Machine-learning estimates (not calculations):

## amorphous Co42Fe43B15
ML-r2SCAN results
remark: a learned potential made the glass
ΔE<sub>form</sub>: 0.03 eV/atom

## 43.8HfO<sub>2</sub>·18.3Al<sub>2</sub>O<sub>3</sub>·20.1TiO<sub>2</sub>·17.8SiO<sub>2</sub> glass
ML-r2SCAN+rVV10 results
remark: a learned potential made the glass
ΔE<sub>form</sub>: -3.39 eV/atom

## Fe<sub>69</sub>Y<sub>17</sub>Si<sub>6</sub>B<sub>8</sub> glass
ML-r2SCAN results
remark: a learned potential made the glass
ΔE<sub>form</sub>: 0.02 eV/atom

## Ti<sub>33</sub>Si<sub>46</sub>S<sub>21</sub> glass
ML-r2SCAN+rVV10 results
remark: a learned potential made the glass
ΔE<sub>form</sub>: -0.54 eV/atom

## amorphous Ge37Sb9Se54
ML-r2SCAN+rVV10 results
remark: a learned potential made the glass
ΔE<sub>form</sub>: -0.14 eV/atom

## amorphous Si45Ta44Sc11 oxynitride with 50% N
ML-r2SCAN+rVV10 results
remark: a learned potential made the glass
ΔE<sub>form</sub>: -2.10 eV/atom

## amorphous Si70Hf22C8 oxynitride with 39% N
ML-r2SCAN+rVV10 results
remark: a learned potential made the glass
ΔE<sub>form</sub>: -2.24 eV/atom

## Fe<sub>52</sub>Hf<sub>18</sub>Au<sub>5</sub>P<sub>25</sub> glass
ML-r2SCAN results
remark: a learned potential made the glass
ΔE<sub>form</sub>: -0.36 eV/atom

## amorphous Mo90N10 at 2.425 g/cm³
ML-r2SCAN+rVV10 results
remark: a learned potential made the glass
ΔE<sub>form</sub>: 0.33 eV/atom

## 38GeO<sub>2</sub>·37HfO<sub>2</sub>·25SiO<sub>2</sub> glass
ML-r2SCAN+rVV10 results
remark: a learned potential made the glass
ΔE<sub>form</sub>: -2.72 eV/atom

## 58SnO<sub>2</sub>·29ZnO·13WO<sub>3</sub> glass
ML-r2SCAN+rVV10 results
remark: a learned potential made the glass
ΔE<sub>form</sub>: -1.79 eV/atom

## Ga<sub>32</sub>Se<sub>63</sub>S<sub>5</sub> glass
ML-r2SCAN+rVV10 results
remark: a learned potential made the glass
ΔE<sub>form</sub>: -0.47 eV/atom

## 55.2SiO<sub>2</sub>·22.9BaO·17.7HfO<sub>2</sub>·4.2B<sub>2</sub>O<sub>3</sub> glass
ML-r2SCAN+rVV10 results
remark: a learned potential made the glass
ΔE<sub>form</sub>: -3.19 eV/atom

## Al<sub>3</sub>P<sub>4</sub>C<sub>86</sub>H<sub>7</sub> glass (3.075 g/cm3)
ML-r2SCAN+rVV10 results
remark: a learned potential made the glass
ΔE<sub>form</sub>: 0.56 eV/atom

## Ge<sub>10</sub>Sb<sub>13</sub>Se<sub>77</sub> glass
ML-r2SCAN+rVV10 results
remark: a learned potential made the glass
ΔE<sub>form</sub>: -0.08 eV/atom

## Y<sub>60</sub>As<sub>17</sub>Sb<sub>23</sub> glass
ML-r2SCAN+rVV10 results
remark: a learned potential made the glass
ΔE<sub>form</sub>: -1.00 eV/atom

## amorphous Y42Se44Te14
ML-r2SCAN+rVV10 results
remark: a learned potential made the glass
ΔE<sub>form</sub>: -1.63 eV/atom

## Ga<sub>13</sub>As<sub>49</sub>Se<sub>38</sub> glass
ML-r2SCAN+rVV10 results
remark: a learned potential made the glass
ΔE<sub>form</sub>: -0.14 eV/atom

## amorphous Si54B46 oxynitride with 37% N
ML-r2SCAN+rVV10 results
remark: a learned potential made the glass
ΔE<sub>form</sub>: -2.03 eV/atom

## amorphous Fe78B7Co5Zr10
ML-r2SCAN results
remark: a learned potential made the glass
ΔE<sub>form</sub>: 0.06 eV/atom

## 41GeO<sub>2</sub>·36SrO·14ZrO<sub>2</sub>·9HfO<sub>2</sub> glass
ML-r2SCAN+rVV10 results
remark: a learned potential made the glass
ΔE<sub>form</sub>: -2.76 eV/atom

## 88.9SiO<sub>2</sub>·8.3P<sub>2</sub>O<sub>5</sub>·2.8Al<sub>2</sub>O<sub>3</sub> glass
ML-r2SCAN+rVV10 results
remark: a learned potential made the glass
ΔE<sub>form</sub>: -2.86 eV/atom

## Hf<sub>0.6</sub>Al<sub>0.4</sub>O<sub>0.9</sub>N<sub>0.6</sub> glass
ML-r2SCAN+rVV10 results
remark: a learned potential made the glass
ΔE<sub>form</sub>: -2.70 eV/atom

## Ba<sub>31</sub>C<sub>33</sub>H<sub>36</sub> glass (2.078 g/cm3)
ML-r2SCAN+rVV10 results
remark: a learned potential made the glass
ΔE<sub>form</sub>: -0.57 eV/atom

## B<sub>0.69</sub>Si<sub>0.31</sub>O<sub>0.862</sub>N<sub>0.528</sub> glass
ML-r2SCAN+rVV10 results
remark: a learned potential made the glass
ΔE<sub>form</sub>: -1.94 eV/atom

## 71La<sub>2</sub>O<sub>3</sub>·20Nb<sub>2</sub>O<sub>5</sub>·9Y<sub>2</sub>O<sub>3</sub> glass
ML-r2SCAN+rVV10 results
remark: a learned potential made the glass
ΔE<sub>form</sub>: -3.58 eV/atom

## W<sub>81</sub>Sr<sub>17</sub>Si<sub>2</sub> glass
ML-r2SCAN results
remark: a learned potential made the glass
ΔE<sub>form</sub>: 0.57 eV/atom

## amorphous Hf68Sc32 oxide
ML-r2SCAN+rVV10 results
remark: a learned potential made the glass
ΔE<sub>form</sub>: -3.76 eV/atom

## amorphous Al39Mo39Ca22 oxide
ML-r2SCAN+rVV10 results
remark: a learned potential made the glass
ΔE<sub>form</sub>: -2.85 eV/atom

## Nb<sub>18</sub>Si<sub>74</sub>H<sub>8</sub> glass (2.336 g/cm3)
ML-r2SCAN+rVV10 results
remark: a learned potential made the glass
ΔE<sub>form</sub>: 0.12 eV/atom

## 50.8ZnO·13Al<sub>2</sub>O<sub>3</sub>·19.2HfO<sub>2</sub>·16.9SnO<sub>2</sub> glass
ML-r2SCAN+rVV10 results
remark: a learned potential made the glass
ΔE<sub>form</sub>: -2.43 eV/atom

## 49.6Ta<sub>2</sub>O<sub>5</sub>·15.7Ga<sub>2</sub>O<sub>3</sub>·19.8GeO<sub>2</sub>·14.9ZrO<sub>2</sub> glass
ML-r2SCAN+rVV10 results
remark: a learned potential made the glass
ΔE<sub>form</sub>: -2.78 eV/atom